# Values estimated by a neural network for materials that may not exist (not calculations)

Br₄I₂Tl₂U (C2/m, monoclinic) by ML-r2SCAN+U => hole effective mass mh* 6.3 m0
Ba₂Rh₂S₆U (C2/m, monoclinic) by ML-r²SCAN => hole effective mass mh* 3.9 m0